Estimates, from a fitted model

Columns: ML-estimated energy gap [eV]; ML-estimated heat of formation [eV/atom]; ML-estimated bulk modulus [GPa]
HInTe2O6 is 4.0, -1.3, 43.2
NaMoO3 is 1.1, -2.1, 140
Mg0.8Mn0.2SiN2 is 4.4, -1.3, 180
cubic Li2PrZrP3O12 [P2_13] is 6.0, -3.0, 83
Eu0.96Dy0.04CrO3 is 1.9, -3.0, 184
Cs3Sb0.73Bi1.27Cl9 is 2.8, -1.6, 14.9
Cu1.85Zn1.1Ge0.75Al0.25S4.1 is 2.1, -0.65, 86
DyAgZn0.9Cd0.1As2 is 0.63, -0.72, 69
Nd2Sm2Sc2CuO10 is 2.4, -3.5, 148
HoI3O9 is 4.2, -1.0, 45.1
cubic As0.92P0.08S [Fm-3m] is 2.2, -0.16, 12.6
Sr2.8Ca0.2P3N7 is 4.5, -1.2, 112
LaTb3Se6 is 1.5, -2.1, 69
tetragonal K2CdPdS4 [I-4] is 1.6, -0.9, 31.0
Cu2Mg0.7Hg0.3GeTe4 is 0.79, -0.30, 49.9
H4Zn0.6Pb0.4O3 is 4.1, -1.1, 35.0
K4MgAs2 is 1.1, -0.57, 16.9
Fe0.6Zn0.4Rh2S4 is 0.71, -0.61, 112
CuNb6Cl13 is 1.2, -1.4, 34.6
RbNb2SbSe10 is 1.2, -0.63, 21.2
NdTmO3 is 5.4, -3.8, 155
Hf2AgN3 is 2.3, -1.3, 181
AlPSe4 is 2.4, -0.53, 20.9